Surrogate-model predictions

Within ML-estimated HSE06, the (Zr_Ti–Na_Ti) defect complex in anatase (TiO2) (remark: shallow levels aren't counted) is found to have a transition level ε(+/0) measured from the VBM of 1.03 eV.
Within ML-HSE06, the (Si_C–Au_C) defect complex in diamond (C) is found to have a complex binding energy for Au_C× + Si_C× ⇌ (Au_C-Si_C)× (positive means attraction) of 1.1 eV.
Within ML-predicted HSE06, the (K_i–Be_Zr) defect complex in monoclinic ZrO2 is found to have a complex binding energy for neutral pair from neutral constituents (positive means attraction) of 5.03 eV.
The (Ge_Ca–Ga_Ca) defect complex in CaF2 [#225] was studied in ML-predicted HSE06, where its complex binding energy for Ga_Ca• + Ge_Ca•• ⇌ (Ga_Ca-Ge_Ca)••• (positive means attraction) equals -0.16 eV.
The (Cr_i–Sc_Ga) defect complex in CuAu-I ordered In0.5Ga0.5As (an ordered alloy) was studied in ML-estimated HSE06 (remark: shallow levels aren't counted), where its transition level ε(2+/+) measured from the VBM equals 0.13 eV.
Within surrogate HSE06, the (Mo_Si–C_Si) defect complex in 4H-SiC [#186] is found to have a complex binding energy for neutral pair from neutral constituents (positive means attraction) of 0.32 eV.
The (Li_i–Cu_i) defect complex in low quartz (SiO2) was studied in estimated HSE06, where its complex binding energy for Cu_i′ + Li_i• ⇌ (Cu_i-Li_i)× (positive means attraction) equals 1.95 eV.
The (Li_i–Bi_Ge) defect complex in Ge was studied in ML-HSE06, where its complex binding energy for Bi_Ge• + Li_i• ⇌ (Bi_Ge-Li_i)•• (positive means attraction) equals -0.28 eV.
The (Mn_i–Sb_Si) defect complex in beta-Si3N4 was studied in ML-estimated HSE06, where its complex binding energy for Fermi energy at the conduction band edge (positive means attraction) equals 0.53 eV.
Migration of the Fe interstitial in cuprite Cu2O (singly positive) was studied in ML-r2SCAN, where its migration barrier equals 0.45 eV.
The (V_O–Ca_Zn) defect complex in ZnO was studied in ML-HSE06 (remark: shallow levels aren't counted), where its transition level ε(2+/0) measured down from the CBM equals 0.81 eV.
Br on O's site next to N on O's site in HfO2 [Pca21] was studied in ML-predicted HSE06, where its complex binding energy for neutral pair from neutral constituents (positive means attraction) equals 3.83 eV.